Machine-learning estimates, not calculations

[ML-r²SCAN+rVV10] TaAs (001)/Ti (10-11) interface: ideal work of separation = 4.8 J/m²
[ML-r²SCAN+rVV10] Ir3Si4 (100)/RuAs2 (010) interface (remark: this method failed a lab check: work of separation): ideal work of separation = 2 J/m²
[ML-r²SCAN+rVV10] NbSe2 (0001)/NdB6 (111) interface: ideal work of separation = 0.9 J/m²
[ML-r²SCAN+rVV10] P63/mmc Pt2B(0001) on R-3m BaTiF6(10-10) (remark: this method failed a lab check: work of separation): ideal work of separation = 0.4 J/m²
[ML-r²SCAN+rVV10] P3121 IrGe4(10-11) on P42/mnm TiO2(100) (remark: this method failed a lab check: work of separation): ideal work of separation = 0.6 J/m²
[ML-r²SCAN+rVV10] film of Rh (001) on Pd2Si (11−21) (remark: this method has passed no lab check, and failed one on pairs that react): ideal work of separation = 4 J/m²
[ML-r²SCAN+rVV10] P63/mmc Cd(10-11) on F-43m NbFeSb(110) (remark: this method failed a lab check: work of separation): ideal work of separation = 1.9 J/m²
[ML-r²SCAN+rVV10] film of Cd (0001) on C-terminated Ti3AlC (001) (remark: this method has passed no lab check, and failed one on pairs that react): ideal work of separation = 1.7 J/m²
[ML-r²SCAN+rVV10] GaAs (110)/BP (110) interface: ideal work of separation = 1.5 J/m²
[ML-r²SCAN+rVV10] Pm-3m PdCu3(111) on Pmmn Cu3Al(100): ideal work of separation = 3.7 J/m²
[ML-r²SCAN+rVV10] TiRu (111)/Re (10-10) interface: ideal work of separation = 4.7 J/m²
[ML-r²SCAN+rVV10] I41/amd Sn(100) on Pm-3m Pd3Sn(111): ideal work of separation = 2 J/m²
[ML-r²SCAN+rVV10] film of NiAl (110) on TaN-terminated tungsten carbide-structured TaN (10−11) (remark: this method has passed no lab check, and failed one on pairs that react): ideal work of separation = 2.9 J/m²
[ML-r²SCAN+rVV10] GdSb (100)/4H SiC (0001)B interface (remark: this method failed a lab check: work of separation): ideal work of separation = 2.4 J/m²
[ML-r²SCAN+rVV10] Ag2BaSnSe4 (001)/AgYTe2 (100) interface: ideal work of separation = 0.5 J/m²
[ML-r²SCAN+rVV10] Ta2N (11-2-1)/Be (10-10) interface: ideal work of separation = 3.7 J/m²
[ML-r²SCAN+rVV10] Y2BiO2 (001)/CaHI (001) interface (remark: this method failed a lab check: work of separation): ideal work of separation = 0.7 J/m²
[ML-r²SCAN+rVV10] P6/mmm TiB2(0001) on Im-3m Mo(100): ideal work of separation = 5.5 J/m²
[ML-r²SCAN+rVV10] Ti (0001)/SnSe2 (0001) interface (remark: this method failed a lab check: work of separation): ideal work of separation = 3.8 J/m²
[ML-r²SCAN+rVV10] Au (111)/tetragonal MoO2 (001) interface: ideal work of separation = 1.5 J/m²
[ML-r²SCAN+rVV10] V3Sn (110)/Rh (111) interface: ideal work of separation = 6.2 J/m²
[ML-r²SCAN+rVV10] TaO2 (110)/BaGeO3 (001) interface (remark: this method failed a lab check: work of separation): ideal work of separation = 1 J/m²
[ML-r²SCAN+rVV10] AgGaTe2 (101)/Ba4As2O (110) interface: ideal work of separation = 0.9 J/m²
[ML-r²SCAN+rVV10] RhTe (10-10)/Li (110) interface: ideal work of separation = 1.9 J/m²